Estimates from a network trained on simulations for materials that may not exist (not calculations):

trigonal Ru3P (space group P-3m1)
functional: ML-hybrid DFT (HSE06)
estimated energy band gap: 0.00 eV

C13H18P6O (space group P21)
functional: ML-hybrid DFT (HSE06)
estimated energy band gap: 4.17 eV

monoclinic C5H5CuIN3O2 (space group P21/c)
functional: ML-hybrid DFT (HSE06)
estimated energy band gap: 1.74 eV

trigonal MgSb4Te7 (space group P-3m1)
functional: ML-GW (G0W0@r2SCAN)
estimated energy band gap: 0.62 eV

Tl3VF6 (space group C2/m)
functional: ML-hybrid DFT (HSE06)
estimated energy band gap: 3.25 eV

cubic Zr6CoSb14IrPt6 (space group Pn-3)
functional: ML-hybrid DFT (HSE06)
estimated energy band gap: 0.00 eV

tetragonal Hf4S3O16Se (space group P-4m2)
functional: ML-hybrid DFT (HSE06)
estimated energy band gap: 4.91 eV

rhombohedral CrAuTe2 (space group R3m)
functional: ML-hybrid DFT (HSE06)
estimated energy band gap: 0.05 eV

La2TaTlAsOsO8 (space group P4mm)
functional: ML-hybrid DFT (HSE06)
estimated energy band gap: 1.17 eV

Ca8Zn2Hf3O16 (space group C2/m)
functional: ML-hybrid DFT (HSE06)
estimated energy band gap: 5.14 eV

orthorhombic Cd5ZnO6HCl (space group Cmc21)
functional: ML-HSE06+D3
estimated energy band gap: 1.95 eV

monoclinic La2SbO8P (space group P21)
functional: ML-hybrid DFT (HSE06)
estimated energy band gap: 5.16 eV

monoclinic VBa4B4As3O20 (space group C2/m)
functional: ML-DD-RSH-CAM with spin-orbit coupling
estimated energy band gap: 6.56 eV

Sr2AgGaP2H2 (space group Pccm)
functional: ML-hybrid DFT (HSE06)
estimated energy band gap: 1.55 eV

triclinic V2P3O11 (space group P-1)
functional: ML-hybrid DFT (HSE06)
estimated energy band gap: 1.54 eV

orthorhombic AuPd2Ce10S23 (space group Cmmm)
functional: ML-hybrid DFT (HSE06)
estimated energy band gap: 0.03 eV

tetragonal CrNa6As4 (space group P42/nmc)
functional: ML-hybrid DFT (HSE06)
estimated energy band gap: 0.41 eV

WRh3 (space group Pmmn)
functional: ML-hybrid DFT (HSE06)
estimated energy band gap: 0.00 eV

Sr8H2As4O (space group I4/mmm)
functional: ML-hybrid DFT (HSE06)
estimated energy band gap: 1.86 eV

Ag2MgSiSe4 (space group I-42m)
functional: ML-GW (G0W0@r2SCAN)
estimated energy band gap: 2.03 eV

rhombohedral ScAsSe3 (space group R3m)
functional: ML-evGW0
estimated energy band gap: 1.49 eV

Ta2PO6F (space group I4/mcm)
functional: ML-G0W0 with spin-orbit coupling
estimated energy band gap: 3.16 eV

Ti2Zn6In4Ge9 (space group C2/m)
functional: ML-hybrid DFT (HSE06)
estimated energy band gap: 0.00 eV

rhombohedral In3AsS3 (space group R3m)
functional: ML-HSE06+D3
estimated energy band gap: 1.39 eV

rhombohedral NbLi3Fr6AsBrO9 (space group R-3)
functional: ML-hybrid DFT (HSE06)
estimated energy band gap: 3.78 eV

Ba3P2Se8 (space group P-31m)
functional: ML-hybrid DFT (HSE06)
estimated energy band gap: 1.56 eV

tetragonal Ni2BaF6 (space group P4/m)
functional: ML-hybrid DFT (HSE06)
estimated energy band gap: 6.05 eV

monoclinic W7CrZn16O32 (space group C2)
functional: ML-hybrid DFT (HSE06)
estimated energy band gap: 1.00 eV

orthorhombic Cu3In2Ca4Na2S10 (space group Pca21)
functional: ML-hybrid DFT (HSE06)
estimated energy band gap: 0.06 eV

rhombohedral EuScY2O6 (space group R-3)
functional: ML-hybrid DFT (HSE06)
estimated energy band gap: 3.72 eV

trigonal Pt2RuP6 (space group P-31m)
functional: ML-hybrid DFT (HSE06)
estimated energy band gap: 0.10 eV

rhombohedral Rb4CI3 (space group R-3m)
functional: ML-hybrid DFT (HSE06)
estimated energy band gap: 3.50 eV